- BaHf2SnS6 (P21/m): ML-HSE06 hybrid DFT estimated E_gap 1.46 eV
- Ge/AlAs0.875P0.125 on GaAs(001): ML-HSE06+SOC (remark: this method failed a lab check) conduction band discontinuity ΔEc (positive if higher in AlAs0.875P0.125) -0.08 eV
- HgxZn1−xSe (x = 0.25)/InxAl1−xAs (x = 0.5) heterojunction, pseudomorphic on InP(001): ML-HSE06+SOC (remark: this method failed a lab check) conduction band discontinuity ΔEc (positive if higher in In0.5Al0.5As) 0.43 eV
- Pt2Ge–AlGaAs2 (001) interface: ML-r2SCAN meta-GGA interface energy E_int 0.23 J/m²
- rhombohedral Cu3TaTeS3 (No. 160), nickel incorporated on the copper sublattice (Ni_Cu): an ML model of the study of a defect (r²SCAN, against HSE06's band edges) (remark: further charges may be stable) defect formation energy (DFE) with EF at the center of the band gap, under defect-favoring growth conditions 0.60 eV
- a-SrO0.105N0.596: ML-r²SCAN+rVV10 (remark: a learned potential made the glass) density 3.92 g/cm^3
- CoSi2 (110) contact to monolayer Bi2Se3: ML-r²SCAN+rVV10 with HSE06 band edges (remark: this method failed a lab check) n-type Schottky barrier -0.61 eV
- ErCo2Zn2N (P4/mmm): ML-r2SCAN meta-GGA G 84 GPa